Surrogate-model predictions

bulk 2H-WS2, extra, interstitial sodium atom beside phosphorus replacing a sulfur atom by estimated HSE06 → binding energy (positive if they attract) (between neutral defects) 1.98 eV
4H-SiC (space group P63mc), S on C's site next to Se on Si's site by ML-HSE06 → pair binding energy at total charge +4 -2.37 eV
alpha-quartz SiO2 (space group P3221), Si vacancy next to one Sc atom in place of a host Si atom by ML-HSE06 → binding energy for E_F pinned at the valence band's top 3.63 eV
monoclinic HfO2, Sr on Hf's site next to interstitial Cr by ML-predicted HSE06 → binding energy (positive if they attract) (Sr_Hf(-2) + Cr_i(+3) → Sr_Hf–Cr_i(+1)) 1.94 eV